Learned estimates of DFT results for real and hypothetical materials (not simulated directly):

Within ML-r2SCAN+rVV10, Y5Se7 in #12 is found to have a formation energy of -2.19 eV per atom.
Within ML-r2SCAN+rVV10, NaCdBr3 (10-12) in #152 is found to have a surface formation energy of 0.28 J/m².
Within ML-HSE06, Ca5As4P4 (01-13) in #158 (from the bulk band edges) is found to have an ionization potential (IP) of 4.46 eV.
Within ML-r2SCAN, Hf2Sc5Mn13N20 in Cm is found to have a predicted band gap E_g of 0.00 eV.
TlCl3 (thallic chloride) in #5 was studied in ML-HSE06, where its clamped-ion dielectric permittivity ε(∞) equals 3.66.
Cu2BeSiTe4 (010) in #31 (from the bulk band edges) was studied in ML-HSE06, where its ionization potential (IP) equals 4.76 eV.
amorphous Al47Y31Si11Mg11 oxide was studied in ML-r2SCAN (remark: a learned potential made the glass), where its formation energy E_f equals -3.31 eV per atom.
Within ML-r2SCAN with HSE06 band edges, Zn vacancy in C8H8N8S2Zn in P-1 (in the growth that favours it most) (remark: further charges may be stable) is found to have a formation energy with the Fermi level at midgap of 1.92 eV.
NaSr2(SO4)2(OH) in #7 was studied in ML-PBEsol, where its predicted band gap E_g equals 5.23 eV.
Within ML-HSE06, Mn9Au2N8 in #12 is found to have a predicted band gap E_g of 0.00 eV.
1L-GaTe on a NbN(100) electrode was studied in ML-r2SCAN+rVV10, where its unrelaxed work of separation W_sep equals 0.86 J/m².
Within ML-r2SCAN, amorphous Ni63N23Si14 (remark: a learned potential made the glass; the modulus is about 15% above a fully relaxed glass's) is found to have an E of 131 GPa.